{"compound": "amorphous B-Al-Si-O (cation ratio B:Al:Si = 60:28:12)", "method": "ML-r²SCAN with HSE06's shift", "remark": "a learned potential made the glass; this method failed a lab check", "estimated optical band gap (Tauc) [eV]": 7.23}
{"compound": "Pb3HgHo2(115) surface", "space_group": "No. 38", "method": "ML-r2SCAN", "γ_surf [J/m2]": 0.66}
{"compound": "CaSrSi2P4", "space_group": "I-4", "method": "ML-r²SCANh", "formation energy from the elements [eV atom⁻¹]": -0.79}
{"compound": "LaSe/O-terminated diamond(100)", "method": "ML-r²SCAN with HSE06 band edges", "remark": "this method failed a lab check", "Schottky barrier to the conduction band [eV]": 3.69}
{"compound": "Ca4Sb2O(001) grown on SnO2(100)", "method": "ML-r²SCAN+rVV10 with HSE06 band edges", "valence band offset E_v(film) − E_v(substrate) [eV]": 3.53}
{"compound": "FeB4/α-Ga2O3(0001)", "method": "ML-r²SCAN with HSE06 band edges", "remark": "this method failed a lab check", "Schottky barrier to the conduction band [eV]": 0.42}
{"compound": "AlSmO3/4H-SiC stack", "method": "ML-r²SCAN with hybrid band edges", "remark": "a learned potential made the glass; this method failed a lab check; 4f levels left out", "ΔE_c (insulator minus the semiconductor) [eV]": 0.65}
{"compound": "InNbO4(110)/In4Sn3O12(001)", "method": "ML-r²SCAN+rVV10", "remark": "this method failed a lab check", "work of separation (WoS) [J/m2]": 1.73}
{"compound": "amorphous Nb52Ga24Sb24 oxide", "method": "ML-r²SCAN+rVV10", "remark": "a learned potential made the glass", "dens. [g/cc]": 4.74}
{"compound": "amorphous Hf-La-Sr-Si-O (cation ratio Hf:La:Sr:Si = 60:19:12:9)", "method": "ML-r²SCAN+rVV10", "remark": "a learned potential made the glass", "formation energy E_f [eV atom⁻¹]": -3.65}
{"compound": "CuY2CsSe4", "space_group": "No. 63", "method": "ML-HSE06", "estimated band gap [eV]": 1.71}
{"compound": "MgGdRbSe3", "space_group": "No. 63", "system": "Vac_{Gd}, Δμ at the growth limit of lowest defect ΔH_f", "method": "ML-r²SCAN+rVV10 with HSE06 band edges", "remark": "further charges may be stable", "formation energy (E_F = E_g/2) [eV]": 1.63}
{"compound": "a-SiO2/(Ac,Mo)O_x/a-HfO2 (Ac:Mo = 50:50 in the interlayer)", "method": "ML-r2SCAN", "remark": "a learned potential made the glass; this method failed a lab check; the HfO2 is largely crystalline", "threshold voltage shift [V]": -0.459}
{"compound": "Ba2RbSiO4F(112) surface", "space_group": "No. 140", "method": "ML-r2SCAN", "valence band maximum below the vacuum level [eV]": 3.34}
{"compound": "RuIn3(001)/hexagonal MoTe2(0001)", "method": "ML-r²SCAN+rVV10", "remark": "this method failed a lab check", "work of separation (WoS) [J/m2]": 0.63}
{"compound": "NiHoKO3", "space_group": "No. 63", "method": "ML-r²SCAN+U", "m_e* [m_e]": 9.2}
{"compound": "SrTaON2", "space_group": "C2/m", "method": "ML-HSE06", "estimated band gap [eV]": 3.08}
{"compound": "BaRu6Zr5", "space_group": "No. 71", "method": "ML-r2SCAN", "formation energy from the elements [eV atom⁻¹]": -0.45}
{"compound": "Mo5H7N3O3", "space_group": "No. 14", "method": "ML-r²SCAN+rVV10", "m_e* [m_e]": 2.62}
{"compound": "monolayer PtS2 on Bi(01-12)", "method": "ML-r²SCAN+rVV10 with HSE06 band edges", "remark": "this method failed a lab check", "Schottky barrier to the conduction band [eV]": 0.65}
{"compound": "Fe2O6S", "space_group": "No. 15", "method": "ML-r2SCAN", "shear modulus of elasticity [GPa]": 53}
{"compound": "magnesium hydride", "space_group": "No. 60", "method": "ML-r2SCAN", "r2SCAN-calculated ε_inf": 3.76}
{"compound": "MgBaS2", "space_group": "No. 129", "system": "Sn_{S}", "method": "ML-DD-RSH-CAM", "remark": "further charges may be stable", "acceptor level (0/1-) above E_v [eV]": 2.79}
{"compound": "Ag3Rh4PdBa2", "space_group": "No. 115", "method": "ML-r2SCAN", "estimated band gap [eV]": 0.00}
{"compound": "In3As5F12", "space_group": "P63mc", "method": "ML-r²SCAN+rVV10", "effective mass of a hole (m*_h) [m_e]": 2.33}
{"compound": "Al2Ge2Te7", "space_group": "C2/c", "system": "Mg on Al's site", "method": "ML-DD-RSH-CAM", "remark": "further charges may be stable", "acceptor level (0/1-) above E_v [eV]": 0.12}
{"compound": "AgSr4Sc5", "space_group": "No. 123", "method": "ML-r2SCAN", "plasma frequency [eV]": 2.12}
{"compound": "Zn7CdSe8(110) surface", "space_group": "No. 216", "system": "from the bulk band edges", "method": "ML-r2SCAN", "valence band maximum below the vacuum level [eV]": 5.91}
{"compound": "ThZrCrO7", "space_group": "No. 2", "method": "ML-r²SCAN+rVV10", "estimated band gap [eV]": 2.56}
{"compound": "Ni3Ga gate electrode on HfO2, with 7 O/nm² at the interface", "method": "ML-r2SCAN", "remark": "a learned potential made the glass; this method failed a lab check", "WF_eff [eV]": 5.27}
{"compound": "Co3Be on amorphous HfO2 with 4.5 O/nm² between them", "method": "ML-r2SCAN", "remark": "a learned potential made the glass", "work of separation with slabs frozen at the interface geometry [J/m2]": 3.25}
{"compound": "Al4BeBa2O9", "space_group": "No. 5", "system": "H_{i}, Δμ at the growth limit of lowest defect ΔH_f", "method": "ML-r²SCAN with HSE06 band edges", "remark": "further charges may be stable", "formation energy (E_F = E_g/2) [eV]": 0.92}